Estimates, from a fitted model

ML-estimated hardness [HV]:
Al2B25 = 3225
ZrSi3 = 994
Ga1 P2 Zn1 = 810
Si0.96Sn0.04 = 925
Si3W = 1200
P63/mcm Zr5Cu0.9435Au0.0095Sn3 = 498
YbO2 = 918
CaB1.8Ge0.2 = 1429
V0.39Hf0.61C = 3254
V5GeB2 = 1785
Cd0.85Zn0.15Te = 78
Gd2.99Nd0.01Sc1.994Cr0.006Ga3O12 = 1196
Cr0.8Fe0.2 = 578
B4 Cr2 Mo1 = 1986
V1.92Mn1.08 = 689
Al1 Au1 = 333